Estimated by a model fitted to DFT

ML-estimated r²SCAN+rVV10 predicts that cubic PrH2 (110) deposited on cubic ScRh3 (111) has an ideal work of separation (W_sep) of 2.59 J/m^2. ML-estimated r²SCAN+rVV10 predicts that hexagonal Zr5Si3 (10-10) deposited on hexagonal NbGe2 (10-10) has an ideal work of separation (W_sep) of 3.6 J/m^2. ML-estimated r²SCAN+rVV10 gives P-62m Pd2Si(0001) on P63/mmc Ti2GaC(0001) an ideal work of separation (W_sep) of 4.28 J/m^2. ML-estimated r²SCAN+rVV10 predicts that tetragonal Nb3B2 (111) deposited on trigonal PtTe2 (0001) has an ideal work of separation (W_sep) of 2.14 J/m^2. ML-estimated r²SCAN+rVV10 gives P4/nmm ZrSiS(001) on R-3m Al4C3(0001) (remark: this method failed a lab check: work of separation) an ideal work of separation (W_sep) of 0.47 J/m^2. ML-estimated r²SCAN+rVV10 predicts that hexagonal YbSi2 (11-20) deposited on monoclinic Ni3Sn4 (20-1) has an ideal work of separation (W_sep) of 2.07 J/m^2. ML-estimated r²SCAN+rVV10 gives tetragonal MoSi2 (101) deposited on cubic ThP (100) an ideal work of separation (W_sep) of 2.13 J/m^2. ML-estimated r²SCAN+rVV10 predicts that cubic Au (100) deposited on orthorhombic RbO (011) (remark: this method failed a lab check: work of separation) has an ideal work of separation (W_sep) of 0.6 J/m^2.